ML estimates for real and hypothetical materials (not calculations).

[ML-r²SCAN] BaVSe3 (space group Cc, monoclinic): phonon cut-off frequency ν_max = 357 cm⁻¹
[ML-r²SCAN] MnAg4 (space group I4/m, tetragonal): phonon cut-off frequency ν_max = 182 cm⁻¹